Rough figures, taken from calculations and perturbed at random

{"compound": "alpha-Al2O3", "space_group": "R-3c", "system": "Al vacancy directly beside the F_O substitutional defect", "method": "approximate HSE06", "remark": "v_Al can rearrange into a lower defect", "pair binding energy for a Fermi level at the conduction band's bottom [eV]": 0.66}
{"compound": "CdTe", "space_group": "F-43m", "system": "Ti hopping via vacancies, zinc-blende, on Cd's site, paired with a vacancy of Cd, charge 0", "method": "approximate HSE06", "migration barrier (in all three dimensions) [eV]": 1.34}
{"compound": "Si2N2O", "space_group": "Cmc21", "system": "+2 state of interstitially diffusing Mo, orthorhombic, unpaired electrons: 4", "method": "approximate HSE06", "rate-limiting migration barrier (along [0 0 1]) [eV]": 0.13}
{"compound": "4H-carborundum", "space_group": "P6_3mc", "system": "vanadium replacing silicon adjacent to scandium replacing silicon", "method": "approximate HSE06", "binding energy (positive if they attract) (Sc_Si(-1) + vanadium_Si(0) → Sc_Si–vanadium_Si(-1)) [eV]": 0.05}
{"compound": "wurtzite GaN", "system": "nearest-neighbor pair of a Ge_Ga substitution and a B atom occupying a Ga site", "method": "approximate HSE06", "binding energy at E_F = the valence band's top [eV]": 0.43}
{"compound": "hexagonal La2O3", "system": "substitutional Hf on the La sublattice", "method": "approximate HSE06", "CBM-referenced depth of ε(+1/-1) [eV]": 0.14}
{"compound": "zinc-blende AlAs", "space_group": "F-43m", "system": "O_As-H_i pair", "method": "approximate HSE06", "remark": "the host may rearrange around O_As–H_i(-2); at or just beyond a band edge in HSE06", "transition level below conduction band (0/-2) [eV]": 0.06}
{"compound": "wurtzite AlN", "system": "Zr_Al-V_Al pair", "method": "approximate HSE06", "transition level above valence band (+2/+1) [eV]": 0.47}